Estimates for ideal, clean interfaces

{"compound": "CuZn(110)/rutile-type MgF₂(101)", "method": "estimated r2SCAN+rVV10", "remark": "this method failed a lab check: a work of adhesion's change between two substrates", "work of separation [J/m²]": 0.41}
{"compound": "I-42d CaGeN2(100) on I-42d ZnGeP2(100)", "method": "estimated r2SCAN+rVV10", "work of separation [J/m²]": 1.95}
{"compound": "Cmcm HfTe5(010) on Cmcm La3TaO7(110)", "method": "estimated r2SCAN+rVV10", "remark": "this method failed a lab check: work of separation", "work of separation [J/m²]": 0.39}
{"compound": "Cmcm ZrSi(010) on Ima2 Ca2Al2O5(110)", "method": "estimated r2SCAN+rVV10", "remark": "this method failed a lab check: work of separation", "work of separation [J/m²]": 1.02}